Estimates, from a fitted model

Columns: ML-estimated Young's modulus [GPa]; ML-estimated energy of formation [eV/atom]; ML-estimated atomic volume Ω [Å³]
HZrInN | 138 -0.76 13.40
Si2Au | 129 -0.03 17.73
MnMo0.75Si0.25O4 | 93 -2.2 13.17
Li0.97Ti0.95V0.05 | 43.6 0.05 18.52
Pr2Hf3N3O2 | 257 -2.4 14.06
CeCu2Sn2 | 102 -0.46 20.9
Ba2Ca0.9Pb0.1B2O6 | 96 -3.1 14.01
LiHf2CoSbO8 | 186 -2.7 11.32
BaCd | 34.4 -0.33 37.2
Ta0.26V0.74C (space group Fm-3m, cubic) | 476 -0.60 9.78
AlCoPt2 | 239 -0.62 13.66
Ni0.86Cr0.14 | 238 0.00 11.07
MgGe | 77 -0.21 20.3
Ta0.54Ni0.074V0.296Rh0.09 | 198 -0.18 15.97
Be2TaN3 | 318 -1.2 8.99
Ti0.66Ta0.33V0.0095Nb0.0005C | 507 -0.9 10.62
Fe2SiSn2 | 166 -0.09 16.16
Si2Pt | 188 -0.44 15.51
Zr0.98Y0.02O1.971 (space group P42/nmc, tetragonal) | 205 -3.8 11.28
Nb10.57Co2.43 | 155 -0.07 16.63
Ti0.8Mn0.2C | 437 -0.77 10.00
Fe0.9Re0.1Sn2 | 139 -0.01 18.78
Zr0.89Ti0.11Te2 | 48.4 -1.0 29.3
Al0.15Sb0.85 | 54 -0.08 29.6